Machine-learning estimates, not calculations

Q: What does estimated r2SCAN meta-GGA give for Co hopping between interstitial positions in β-Ga$_2$O$_3$ (q=+2)?
A: The migration barrier is 0.31 eV.

Task: estimate the ML-predicted HSE06 hybrid DFT result for Zr hopping between interstitial positions in zinc blende CdTe (q=+2).
Answer: migration barrier 1.29 eV

Task: estimate the surrogate HSE06 hybrid DFT result for Ga on C's site next to N on Si's site in 4H-SiC (space group P63mc) (remark: shallow levels aren't counted).
Answer: transition level above valence band (+2/+1) 0.18 eV

Q: What does surrogate HSE06 hybrid DFT give for a complex of Be at a substitutional site and interstitial Li in C (space group Fd$\bar{3}$m)?
A: The binding energy (positive if they attract) (between neutral defects) is 6.39 eV.